## ScIn3/ZnSe(110) stack
ML-r²SCAN results
interfacial energy: -0.14 J m-2

## Cu3Sn(001) grown on Ti3O(10-10)
ML-r2SCAN+rVV10 results
remark: this method failed a lab check
ideal work of separation: 3.08 J m-2

## Dy2Co2Sn in Immm
ML-r²SCAN results
shear modulus: 40.0 GPa

## amorphous SiO2/HfO2 gate stack with 50% Sr–50% Mg oxide dipole layer
ML-r²SCAN results
remark: a learned potential made the glass; this method failed a lab check; the HfO2 is largely crystalline
gate threshold voltage shift: -0.830 V

## In(101) on CuAlO2(01−12) (delafossite structure)
ML-r2SCAN+rVV10 results
remark: this method failed a lab check
ideal work of separation: 0.68 J m-2

## Sc0.72Si0.21Zr0.07O1.64 glass
ML-r²SCAN results
remark: a learned potential made the glass
ε_s: 15.8

## junction between Ge and ZnS0.375Se0.625 grown on Si(001)
ML-HSE06+SOC results
remark: this method failed a lab check
conduction band offset (ZnS0.375Se0.625 relative to Ge): 0.00 eV

## Ti4AlC2 in Cmcm, (1 1 3) face
ML-r²SCAN results
E_surf: 2.15 J m-2

## amorphous SiO2/HfO2 gate stack with 75% Dy–25% Gd oxide dipole layer
ML-r²SCAN results
remark: a learned potential made the glass; this method failed a lab check; the HfO2 is largely crystalline
gate threshold voltage shift: -0.401 V

## ZrTa3RhO11 in P-4m2, nitrogen-on-oxygen substitution, at the allowed chemical potentials that minimize its formation energy
ML-r2SCAN with HSE06 band edges results
remark: further charges may be stable
formation energy with the Fermi level at midgap: 3.35 eV

## SrZnTi2O6 in R3
ML-r²SCAN results
formation energy per atom: -2.99 eV per atom

## BaLaNi in Cmcm, (0 0 1) face
ML-RPBE results
ΔE_H (RPBE): -0.56 eV

## SnS2(0001) grown on Cr2AlC(0001)
ML-r2SCAN+rVV10 results
remark: this method failed a lab check
ideal work of separation: 3.45 J m-2

## Hf0.37Te0.35Zn0.14S0.14 glass
ML-r2SCAN with HSE06's shift results
remark: a learned potential made the glass; this method failed a lab check
predicted Tauc bandgap E_g: 1.92 eV

## magnesium silicon oxynitride glass (Mg0.6Si0.4O0.715N0.457)
ML-r²SCAN results
remark: a learned potential made the glass
form. energy: -2.15 eV per atom

## Mg3Ni3Fe2O9 in P31m
ML-r2SCAN+U and HSE06 results
static dielectric constant κ: 12.4

## Sr2MgV2Hg3TeO12 in P-1
ML-HSE results
predicted VBM–CBM gap: 3.31 eV

## BaIr2F12 in P-421m
ML-r2SCAN+rVV10 results
formation energy per atom: -2.23 eV per atom

## Ni0.82B0.12Y0.06 glass
ML-r²SCAN results
remark: a learned potential made the glass
energy of formation from the elements: -0.07 eV per atom

## BaSiN2 in Cmce, potassium-on-barium substitution
ML-HSE results
remark: further charges may be stable
E(-/0) - E_VBM: 0.19 eV

## film of Ru2Si(100) on ZnSnP2(110)
ML-r2SCAN+rVV10 with HSE06 band edges results
remark: this method failed a lab check
n-type Schottky barrier height: 0.92 eV

## Y2NiMoO6 in I41/amd
ML-HSE results
predicted VBM–CBM gap: 1.64 eV

## RbAgSe4 in P212121, fluorine-on-selenium substitution, at the allowed chemical potentials that minimize its formation energy
ML-r2SCAN+rVV10 with HSE06 band edges results
remark: further charges may be stable
formation energy with the Fermi level at midgap: 1.39 eV

## Ag5F2 in P4212
ML-HSE results
predicted VBM–CBM gap: 0.00 eV